ML-r²SCAN predicts that Cs4RaSr2Nb6O20 (I212121) (remark: without LO-TO splitting) has an ω_max(Γ) of 881 cm⁻¹.
ML-evGW0 gives MgGeN2 (P-4m2) a predicted band-gap energy of 3.86 eV.
ML-r²SCAN+rVV10 predicts that Pm-3m BaSnO3(100) on Fd-3m Si(110), fit 4 (remark: this method failed a lab check) has a work of separation W_sep of 2.21 J/m².
ML-r²SCAN+rVV10 predicts that amorphous Ga33Ge6Se61 (remark: a learned potential made the glass) has a material density of 4.70 g/cm3.
ML-r²SCAN gives ZnV4CaO8 (P4_332) an effective mass of holes of 11.2 mₑ.
ML-r²SCAN gives RhNi2Co (Fm-3m) an elastic shear modulus of 95 GPa.
an ML model of a dielectric-dependent hybrid + spin-orbit coupling predicts that the Ba0.5Pb0.5Hf0.25Ge0.75O3/LaGa0.5Al0.5O3 heterojunction, strained to KTaO3 (001) (remark: this method failed a lab check) has a conduction band offset (second layer relative to the first layer) of 1.82 eV.
ML-HSE06 + spin-orbit coupling gives GaAs0.875Sb0.125/In0.375Ga0.625As0.0625P0.9375 on GaAs(001) (remark: this method failed a lab check) a conduction band offset (second layer relative to the first layer) of 0.24 eV.